Rough figures, taken from calculations and perturbed at random

We ran approximate HSE06 on a complex of Y substituting for Zr and the Cl-on-O substitution at nearest-neighbour separation in monoclinic ZrO2 (remark: the host may rearrange around Cl_O–Y_Zr(+2)) and found that its transition level above valence band (+4/+2) is 0.39 eV. When the O vacancy beside Al at a Ti site in rutile TiO2 is calculated with approximate HSE06 (remark: sensitive to the host's soft mode), the E(+1/0) − E_VBM is 3.63 eV. We ran approximate HSE06 on the O vacancy with N occupying one O site as its nearest neighbour in zircon-type ZrSiO4 and found that its binding energy, neutral complex from neutral partners is 1.43 eV. When Ge on Si's site next to interstitial Si in silicon is calculated with approximate HSE06, the neutral-state association energy is 0.29 eV. When the +1 state of Cl_Se–V_Se pair in WSe2 (bulk 2H) is calculated with approximate r2SCAN, the migration barrier (within the (0 0 1) plane) is 2.82 eV. We ran approximate r2SCAN on vacancy-mediated As_P (V_P partner) in the -1 charge state in zinc-blende InP and found that its migration barrier (in all three dimensions) is 2.58 eV. When Ga on Hf's site next to Ga on Hf's site in Hf0.5Zr0.5O2 in hafnia's polar orthorhombic form, with Hf and Zr in alternate (001) planes is calculated with approximate HSE06 (remark: the host may rearrange around Ga_Hf–Ga_Hf(0)), the location of ε(0/-2) above the valence band edge is 1.62 eV. We ran approximate HSE06 on Lu substituting for Hf paired with W on the Hf site in monoclinic HfO2 in P21/c and found that its binding energy for all-neutral constituents is 3.18 eV. When Ga at a site normally held by Ge directly beside interstitial H in tetragonal GeO2 is calculated with approximate HSE06, the binding energy (positive if they attract) (Ga_Ge(-1) + H_i(+1) → Ga_Ge–H_i(0)) is 0.44 eV. When vanadium diffusing interstitially in InGaZnO4 in P2/m, monoclinic (ordered crystalline, net charge +4, unpaired electrons: 1) is calculated with approximate r2SCAN (remark: In r2SCAN a form with the displaced host atom further from the guest, or the host further rearranged, lies up to 0.4 eV below the lowest compact form), the migration barrier Em in the [0 1 0] direction is 1.47 eV. When Cd on Ga's site next to Cd on Ga's site in alpha-GaN is calculated with approximate HSE06, the +1/0 ionization level above the VBM is 0.19 eV. We ran approximate HSE06 on Al replacing a Ga atom next to Ge replacing a Ga atom in β-Ga2O3 in C2/m and found that its binding energy associated with Al_Ga(0) + Ge_Ga(+1) → Al_Ga–Ge_Ga(+1) is -0.41 eV. We ran approximate HSE06 on an extra H atom between lattice sites with a single Mg atom replacing Si as its nearest neighbour in 4H-SiC and found that its E(0/-1) − E_VBM is 0.47 eV. When the C_B-C_N complex in h-BN in P63/mmc is calculated with approximate HSE06, the transition level above valence band (+1/0) is 0.32 eV. When a nearest-neighbor pair of N at an O site and substitutional F on the O sublattice in cubic Sc2O3 is calculated with approximate HSE06, the energy of the -1/-2 transition above the valence band top is 5.45 eV. We ran approximate HSE06 on the N monovacancy adjacent to Y on the Al sublattice in wurtzite AlN (remark: at or just beyond a band edge in HSE06) and found that its thermodynamic charge transition level (-2/-3) from the valence band is 5.85 eV. We ran approximate HSE06 on He(i) carrying total charge 0 in θ-Al2O3 and found that its long-range migration barrier (along [0 1 0]) is 1.33 eV. We ran approximate HSE06 on interstitial Cr atoms carrying total charge +2 in β-Si3N4 (unpaired electrons: 4) and found that its energy barrier for diffusion (excluding formation) (along [0 0 1]) is 0.28 eV. When a nearest-neighbor pair of a nitrogen atom occupying a sulfur site and a Mo_W substitution in tungstenite (WS2) in P63/mmc is calculated with approximate HSE06, the energy gain upon Mo_W(0) + N_S(-1) → Mo_W–N_S(-1) is -0.43 eV. We ran approximate HSE06 on Te at a site normally held by Sb with the V_Sb defect as its nearest neighbour in zinc-blende GaSb (remark: Te_Sb–v_Sb(0) can rearrange into a lower defect; the host may rearrange around Te_Sb–v_Sb(0); Te_Sb–v_Sb can rearrange into a lower defect; v_Sb can rearrange into a lower defect) and found that its neutral binding energy is 1.07 eV. When Ta on Sn's site next to a vacancy of O in rutile SnO2 in P42/mnm is calculated with approximate HSE06, the +3/+1 ionization level above the VBM is 2.72 eV. When the Y vacancy and substitutional Si on the Y site side by side in cubic Y2O3 is calculated with approximate HSE06 (remark: the host may rearrange around Si_Y–v_Y(-4); Si_Y–v_Y(-4) may not be converged), the charge-conserving binding energy for Si_Y(-1) + v_Y(-3) → Si_Y–v_Y(-4) is 0.32 eV. We ran approximate HSE06 on As on Si's site next to interstitial H in α-quartz SiO2 and found that its binding energy evaluated at the conduction band's bottom is -0.63 eV. When oxygen on the arsenic site paired with oxygen in place of one arsenic atom in zinc-blende AlAs in F-43m is calculated with approximate HSE06 (remark: the host may rearrange around O_As–O_As(0); the host may rearrange around O_As–O_As(-2)), the transition level above valence band (0/-2) is 2.12 eV.